titanium trisulfide monolayer contacted by Ta₂Se
functional: ML-r2SCAN+rVV10 with HSE06 band edges
remark: this method failed a lab check
electron barrier height: 0.2 eV

Pmc21 AlInN2(100) [wurtzite (11-20)] on Pa-3 PtP2(100), fit 2
functional: ML-r2SCAN+rVV10 with HSE06 band edges
valence band lineup (film measured from the substrate): -1.5 eV

Cu₃Nb₄O₁₂ [Im-3, no. 204]
functional: ML-hybrid DFT (HSE06)
predicted band-gap energy: 0.0 eV

La₂Ni₄GeP₃ [P4mm, no. 99]
functional: ML-DFT (r2SCAN)
predicted band-gap energy: 0.0 eV